According to ML-DFT (PBEsol), the (1 1 0) facet of ordered Hf0.5Zr0.5Mn2C2 (P-43m, #215) has a surface formation energy of 2.34 J/m^2. According to an ML model of a dielectric-dependent hybrid + SOC, SrTiO3/Y0.5La0.5AlO3 grown on Sr0.5Pb0.5Ti0.75Ge0.25O3(001) (remark: this method failed a lab check) has a CBO (La0.5Y0.5AlO3 relative to SrTiO3) of 2.86 eV. At the ML-r2SCAN meta-GGA level, Cu3Ag3S16 (Pmmm, #47) shows a plasma energy of 2.38 eV. At the ML-r2SCAN meta-GGA level, the (0001) surface of Cu2Ir3In2 (R-3m) shows a vacuum work function of 4.53 eV. According to ML-r2SCAN+rVV10, β-W(100) with a cubic ScNiSb(110) overlayer (remark: this method failed a lab check) has a work of separation per unit area of 3.62 J/m^2. According to ML-r2SCAN meta-GGA, ordered BeAlTe0.75S0.25As (Pca21, #29) has a shear modulus G of 44.9 GPa. At the ML-r2SCAN meta-GGA level, GeHfSiOx glass (Ge:Hf:Si = 51:36:13) (remark: a learned potential made the glass) shows an ε_s of 9.4. According to ML-r2SCAN+rVV10, Zr0.74Bi0.26Ox glass (remark: a learned potential made the glass) has a volumetric mass density of 6.40 g/cm3.